Machine-learning estimates, not calculations

compound & space group & system & theory & remark & result \\
\hline
β-Ga2O3 & - & As_O-Ni_i complex & ML-estimated HSE06 & shallow levels aren't counted & thermodynamic +2/+1 level above the valence band 1.83 eV \\
hexagonal La2O3 & - & C_La substitution paired with interstitial lanthanum & ML-estimated HSE06 & - & binding energy for C_La(+1) + La_i(+3) → C_La–La_i(+4) 1.04 eV \\
bixbyite In2O3 & - & interstitially diffusing Sn [+2] & ML-HSE06 & - & activation energy for migration 1.36 eV \\
zinc-blende GaAs & F-43m & complex of selenium at an arsenic site and silicon at a gallium site & ML-estimated HSE06 & - & binding energy for E_F pinned at the valence band's top -0.57 eV \\
wurtzite GaN & P63mc & Cl_N substitution beside C in place of one Ga atom & surrogate HSE06 & - & pair binding energy for a Fermi level at mid-gap 0.35 eV \\
cubic ZnS & - & N atom occupying a S site beside substitutional F on the S sublattice & estimated HSE06 & - & energy lowering upon pairing, F_S(+1) + N_S(-1) → F_S–N_S(0) 0.68 eV \\
tetragonal SrTiO3 & I4/mcm & Fe_Ti-La_Ti pair & ML-predicted HSE06 & shallow levels aren't counted & +1/0 ionization level above the VBM 0.75 eV \\
α-quartz SiO2 & - & nearest-neighbour pair of one Li atom in place of a host Si atom and one Ca atom in place of a host Si atom & ML-estimated HSE06 & shallow levels aren't counted & transition level below conduction band (0/-1) 5.41 eV \\
GaP & F-43m & migration of interstitial Ge, zinc-blende, charge +1 & surrogate r2SCAN & - & hopping barrier for long-range diffusion 0.95 eV \\
w-AlN & - & substitutional O on the N site paired with substitutional Nb on the Al site at nearest-neighbour distance & estimated HSE06 & - & reaction energy gain for Nb_Al(+2) + O_N(+1) → Nb_Al–O_N(+3) -1.47 eV \\
rhombohedral LaAlO3 & - & Ga on Al's site next to Ga on Al's site & ML-estimated HSE06 & - & binding energy (positive if they attract) (Fermi level at mid-gap) 0.03 eV \\
bixbyite Y2O3 & - & Li on the Y sublattice next to a single W atom replacing Y & estimated HSE06 & - & binding energy (positive if they attract) (between neutral defects) 6.37 eV \\